# Surrogate-model predictions (not calculations)

Crystal & Symmetry & Theory & States at the Fermi level [per eV per atom] \\
\hline
La$_2$Be$_6$Bi & P-3m1, no. 164 & ML-DFT-r2SCAN & 0.48 \\
SrCo$_2$GeAs & I4mm, no. 107 & ML-DFT-r2SCAN & 0.46 \\
La$_5$Tl$_2$Cr$_3$Ge$_4$Ir & P-4m2, no. 115 & ML-DFT-r2SCAN & 0.47 \\
La$_2$Pt$_4$AgZn$_3$ & P-4m2, no. 115 & ML-DFT-r2SCAN & 0.41 \\
TiCuPtGa & Fmmm, no. 69 & ML-DFT-r2SCAN & 0.34 \\
HfFe$_5$Ga$_3$ & P6$_3$/mcm, no. 193 & ML-DFT-r2SCAN & 0.53 \\
Y3Zn2 & P4/mbm & ML-DFT-r2SCAN & 0.9 \\
Ba$_6$Cu$_5$Ge & Cmmm, no. 65 & ML-DFT-r2SCAN & 0.71 \\
SrLa$_2$Ti$_3$Sn$_3$ & Cmc2$_1$, no. 36 & ML-DFT-r2SCAN & 0.36 \\
TaCo$_8$ & I4/mmm, no. 139 & ML-DFT-r2SCAN & 0.71 \\
Ti3RhIn2N & Fd-3m & ML-DFT-r2SCAN & 0.61 \\
NbV$_5$W$_4$ & P4/mmm, no. 123 & ML-DFT-r2SCAN & 1.0 \\